Q: What does ML-r2SCAN+U give for the (001) surface of SnVO4 (C2/m)?
A: The filled surface states above valence top is 0.37 eV.